Machine-learning estimates, not calculations

monoclinic HfO2 (P21/c), Lu replacing a Hf atom next to a N interstitial
functional: estimated HSE06
remark: shallow levels aren't counted
energy of the +1/0 transition below the conduction band bottom: 3.45 eV